Machine-learning estimates, not calculations

cubic LaBi(100)/cubic ErAs(100) stack | ML-estimated r²SCAN+rVV10 | work of separation 0.86 J/m²
I4/mmm TiGa3(101) on Cmcm ZrGe2(010) | ML-estimated r²SCAN+rVV10 | work of separation 2.72 J/m²
cubic Li3NbO4(110)/cubic AlAs(110) stack | ML-estimated r²SCAN+rVV10 | work of separation 0.79 J/m²
orthorhombic Cs2S3(110)/tetragonal AgLaOS(001) stack | ML-estimated r²SCAN+rVV10 | work of separation 0.55 J/m²
cubic ErMg(100)/hexagonal Tc(10-10) stack | ML-estimated r²SCAN+rVV10 | work of separation 3.43 J/m²
cubic YPt3(110)/cubic Co(100) stack | ML-estimated r²SCAN+rVV10 | work of separation 3.76 J/m²
hexagonal Zr(10-10)/cubic Mo3Si(100) stack | ML-estimated r²SCAN+rVV10 | work of separation 4.88 J/m²
tetragonal Sn(100)/rhombohedral LiRhO2(10-14) stack | ML-estimated r²SCAN+rVV10 (remark: this method failed a lab check: work of separation) | work of separation 1.7 J/m²
tetragonal Pt2Si(101)/cubic PbTe(111) stack | ML-estimated r²SCAN+rVV10 (remark: this method failed a lab check: work of separation) | work of separation 1.08 J/m²
hexagonal Co(0001)/cubic Nb3Ge(111) stack | ML-estimated r²SCAN+rVV10 | work of separation 3.64 J/m²
P63/mmc Sr(10-10) on P-3m1 Sc2C(0001) | ML-estimated r²SCAN+rVV10 | work of separation 1.38 J/m²
orthorhombic V3B4(001)/tetragonal Nb5Te4(110) stack | ML-estimated r²SCAN+rVV10 | work of separation 2.37 J/m²